Approximate values: calculated results with some random noise added.

For the trap level Et − Ev (−1/+1) of a silicon substitutional on hafnium next to an interstitial lithium atom (Si_Hf–Liᵢ) in monoclinic HfO₂, approximate PBE0 yields about 5.64 eV.
Approximate r²SCAN predicts the activation barrier for 3D migration (upper bound) for interstitial tin (Snᵢ) diffusion in wurtzite AlN (net charge 0) (remark: r2SCAN's barrier changed by +0.33 eV from the smaller supercell to the larger, so it may not be converged in the cell's size) to be 1.91 eV.
If you need the metastable trap level Et − Ev (+1/+2) for an oxygen vacancy next to an interstitial hydrogen atom (V_O–Hᵢ) in monoclinic indium gallium zinc oxide (InGaZnO₄) (No. 10, alloy with ordered site occupancy), approximate r²SCAN gives about -0.28 eV.
If approximate HSE06 is used for a silicon substitutional on hafnium next to a tungsten substitutional on hafnium (Si_Hf–W_Hf) in m-HfO₂, the resulting trap depth Ec − Et (−1/0) is about 1.2 eV.
The approximate HSE06 prediction for the binding energy Eb ((C_O-Mg_Al)′′ formed from C_O′ + Mg_Al′, > 0 is attractive) of C on O's site next to Mg on Al's site in alpha-Al2O3 (R-3c) is about -0.85 eV.
Estimated energy barrier for three-dimensional migration for interstitial titanium (Tiᵢ) diffusion in bixbyite In₂O₃ (net charge +4) (remark: In r2SCAN a form with the displaced host atom further from the guest, or the host further rearranged, lies up to 0.2 eV below the lowest compact form) (approximate r²SCAN): 1.12 eV.
Within the approximate HSE06 approximation, the binding energy Eb (neutral defects, > 0 is attractive) for an aluminum substitutional on indium next to a magnesium substitutional on indium (Al_In–Mg_In) in bixbyite In₂O₃ (No. 206) takes the value about -0.14 eV.
If you need the binding energy Eb (neutral defects, > 0 is attractive) for Ti on Hf's site next to interstitial H in monoclinic HfO2 (P21/c), approximate HSE06 gives about 2.9 eV.
Our approximate r²SCAN+rVV10 estimate of the work of separation for Pnma Sb₂S₃(100) covered by Pm3̄m ZrIr₃(110) (remark: this method failed a lab check: work of separation) is 2.38 J/m².
Approximate r²SCAN | migration of the Cu_Au–V_Au pair in fcc Au | activation energy of diffusion | 1.35 eV
For the trap depth Ec − Et (+2/+3) for a carbon antisite on the silicon site next to a fluorine substitutional on carbon (C_Si–F_C) in 4H-SiC, the approximate HSE06 value is about 2.46 eV.
